Estimates from a network trained on simulations for materials that may not exist:

Compound, Symmetry, Case, Method, Remark, Result
cubic La31Nb, "Fm-3m, #225", -, ML-DFT (r2SCAN), -, plasma energy ħω_p 2.46 eV
hexagonal zirconium, "P63/mmc, #194", dilute limit of Mg doping, ML-DFT (r2SCAN), -, heat of solution with respect to the pure elemental solute 0.23 eV
tetragonal ordered Mg0.8Cd0.2S, "I4/m, #87", point defect N_S, "an ML model of the study of a defect (r2SCAN, against HSE06's band edges)", further charges may be stable, "defect formation energy for a midgap Fermi level, minimized over the allowed atomic chemical potentials 2.26 eV"
LaMgSn2, I-42m, -, ML-DFT (PBEsol), -, modulus of rigidity 32.1 GPa
amorphous HfO2–crystalline LaY interface, -, -, ML-DFT (r2SCAN), a learned potential made the glass, unrelaxed work of separation 3.68 J m-2
tetragonal Ba4Sr2La7Sn3O9, "P4/nmm, #129", -, ML-hybrid DFT (HSE06), -, estimated energy gap 0.00 eV
amorphous Ge20Si23Sb5Te39S13, -, -, ML-hybrid DFT (HSE06), a learned potential made the glass, estimated electronic gap not counting tail states 1.64 eV
V3W, R-3, -, ML-PBEsol+SOC, -, electrical resistivity at 300 K 43.5 micro-ohm cm
Ba3YSb2O9, P-3m1, -, ML-DFT (r2SCAN), -, plasma energy ħω_p 2.14 eV
orthorhombic La5Sb4S(0 1 1), "Immm, #71", -, ML-r2SCAN+rVV10, -, E_vac − E_F 3.17 eV
hexagonal AlTaWO7, "P63mc, #186", -, ML-r2SCAN+rVV10, -, estimated energy gap 3.33 eV
triclinic Cu8Al7MoF32(0 0 1), "P-1, #2", -, ML-DFT (r2SCAN), -, surface energy σ 0.36 J m-2
tetragonal Ga2GeSe, "I-42d, #122", -, ML-HSEsol, -, low-frequency dielectric constant 14.6
fcc elemental rhodium, -, dilute limit of Ti doping, ML-DFT (r2SCAN), -, heat of solution with respect to the pure elemental solute -2.68 eV
tetragonal Mg4Pd(1 3 0), "I4/m, #87", -, ML-DFT (r2SCAN), -, E_vac − E_F 3.61 eV
orthorhombic Cu3Al(100)/cubic BP(100) stack, -, -, ML-r2SCAN+rVV10 with HSE06 band edges, this method failed a lab check, n-type barrier height 1.22 eV